Estimated by a model fitted to DFT

Q: What does ML-predicted r2SCAN+rVV10 give for Ru(0001) on MgF2(101) (rutile structure) (remark: this method failed a lab check: a work of adhesion's change between two substrates)?
A: The interface separation energy is 0.71 J/m2.

Q: What does ML-predicted r2SCAN+rVV10 give for the Mg (0001)–Zr-terminated orthorhombic perovskite-structured CaZrO3 (010) interface (remark: this method failed a lab check: a work of adhesion's change between two substrates)?
A: The interface separation energy is 0.97 J/m2.

Task: estimate the ML-predicted r2SCAN+rVV10 result for tetragonal YSi2 (101) deposited on α-Ga (001).
Answer: work of separation per unit area 1.59 J/m2

Task: estimate the ML-predicted r2SCAN+rVV10 result for I4/mmm In(001) on R3m KBrO3(11-20) (remark: this method failed a lab check: work of separation).
Answer: work of separation per unit area 0.42 J/m2